compound & symmetry & system & functional & remark & result \\
\hline
Ti9GeAs8 & P-6m2 & - & ML-r²SCAN+rVV10 & - & estimated VBM–CBM gap 0.00 eV \\
La4Sb2AsSe & P2/m & - & ML-r²SCAN+rVV10 & - & rigidity modulus 38.1 GPa \\
Zr3O(0001) on top of BaTe(100), lattice match 2 & - & - & ML-r²SCAN+rVV10 & this method failed a lab check & interfacial work of separation 1.25 J/m2 \\
amorphous Fe65Si21P8B6 & - & - & ML-r2SCAN & a learned potential made the glass; the modulus is about 15% above a fully relaxed glass's & tensile modulus 164 GPa \\
silver iron tantalum oxide AgFeTa2O7 & P21/c & - & ML-r²SCAN+U and HSE06 & - & ε∞ 5.08 \\
copper zinc gallium sulfide CuZn2GaS4 & I-42m & aluminum replacing zinc (Al_{Zn}), Δμ at the growth limit of lowest defect ΔHf & ML-r²SCAN with HSE06 band edges & further charges may be stable & energy of defect formation with the Fermi level at the gap centre 0.28 eV \\
amorphous S90Ta10 oxide & - & - & an ML model of a learned potential & - & density ρ 3.30 g/cc \\
amorphous Al81Mg19 oxide & - & - & ML-r2SCAN & a learned potential made the glass & dielectric constant κ (static) 8.6 \\
amorphous Si80Co20 oxide & - & - & ML-r²SCAN+rVV10 & a learned potential made the glass & tensile modulus 64 GPa \\
BaZn(PO4)F & P21/c & - & ML-HSE06 & - & estimated VBM–CBM gap 6.28 eV \\
amorphous Ga60Zr17Ca14Sn9 oxide & - & - & ML-r²SCAN+rVV10 & a learned potential made the glass & tensile modulus 111 GPa \\
K2Ag intermetallic & P-3m1 & (0001) slab & ML-RPBE & - & N adsorption energy (RPBE) 1.13 eV \\